Estimates, from a fitted model

For each compound: ML-estimated lattice thermal conductivity κ_L [W/(m K)]; ML-estimated volume per atom [Å³]; ML-estimated heat of formation [eV/atom]; ML-estimated thermal conductivity [W/(m K)]
LuMg2Bi2 3.46 29 -0.54 3.28
BaLu2GeSe6 0.90 27 -1.6 0.73
Ca3GaSb3 1.29 29 -0.9 1.48
SrNi2Te2 1.87 22 -0.73 7.9
ZnNa2SnTe4 0.464 30 -0.63 0.65
ErSnTe3 0.99 32 -0.9 0.89
CeCo4Sb12 2.43 22 -0.29 2.86
Sc0.92Lu0.08AuSn 6.5 22 -0.8 4.73
DyGaSb2 2.50 25 -0.70 13.3
Cu0.24Ag0.76InTe2 1.35 32 -0.30 1.29
InCu0.64Ag0.36Te2 2.05 31 -0.31 1.76
Cu0.83Ag0.17InTe2 2.53 30 -0.32 2.26
Rb6BiSb 0.361 47 -0.48 0.58
GeTe3Rh 2.90 26 -0.29 1.97
BaCu1.4Tl0.6Te2 0.55 29 -0.9 0.56
Tl2WO4 0.71 19.3 -1.6 1.07